Calculated results with some random noise added

Calculations on a complex of substitutional Al on the Si sublattice and substitutional Cl on the C sublattice in 4H-SiC (space group P63mc) with approximate HSE06 yield a transition level above valence band (+1/0) of 2.34 eV.
Calculations on the Mg_C-P_C pair in diamond with approximate HSE06 yield a binding energy associated with Mg_C(-1) + P_C(+1) → Mg_C–P_C(0) of 1.65 eV.
Calculations on Ca on Al's site next to a vacancy of Al in α-Al2O3 with approximate HSE06 (remark: Ca_Al–v_Al(+1) can rearrange into a lower defect; a lower state of Ca_Al–v_Al(+1) may be missing; Ca_Al–v_Al can rearrange into a lower defect; the host may rearrange around v_Al(+1); v_Al can rearrange into a lower defect) yield a binding energy of the +1 complex of 2.22 eV.
Calculations on a complex of one Li atom in an interstitial position and Zr at a site normally held by Hf at nearest-neighbour separation in monoclinic HfO2 with approximate HSE06 (remark: some electrons of Zr_Hf–Li_i(0) may be the host's own) yield an energy lowering upon pairing, Zr_Hf(0) + Li_i(0) → Zr_Hf–Li_i(0) of 0.82 eV.
Calculations on In substituting for Ga next to a H_i interstitial in β-Ga2O3 with approximate HSE06 yield a charge-conserving binding energy for In_Ga(0) + H_i(+1) → In_Ga–H_i(+1) of 0.59 eV.
Calculations on C on O's site next to Mo on In's site in bixbyite In2O3 (space group Ia-3) with approximate HSE06 (remark: a level of C_O–Mo_In may be missing) yield an energy of the +3/+1 transition below the conduction band bottom of 0.47 eV.
With approximate HSE06, we obtain for the Al_Hf-N_O complex in HfZrO4 (space group Pc) (an ordered alloy) an energy released by the reaction Al_Hf(-1) + N_O(-1) → Al_Hf–N_O(-2) of -0.13 eV.
Calculations on the nearest-neighbour pair of interstitial F and S on the Si sublattice in diamond cubic Si (space group Fd-3m) with approximate HSE06 yield a binding energy (positive if they attract) (between neutral defects) of 2.46 eV.
With approximate HSE06, we obtain for C occupying one Ga site in the first coordination shell of substitutional Zn on the Ga site in wurtzite GaN a transition level above valence band (+1/0) of 0.61 eV.
Calculations on the Ar interstitial [0] in Y2O3 (space group Ia-3) (bixbyite) with approximate r2SCAN yield a migration energy (in all three dimensions) of 1.54 eV.
With approximate r2SCAN, we obtain for B migration by the interstitial mechanism in CaF2 (space group Fm-3m) (fluorite-type, charge -1, unpaired electrons: 2) a rate-limiting migration barrier (in all three dimensions) of 1.24 eV.
Calculations on the interstitial Pd atom in charge state 0 in HfSiO4 (zircon-type) with approximate r2SCAN yield a migration enthalpy (along [0 0 1]) of 0.48 eV.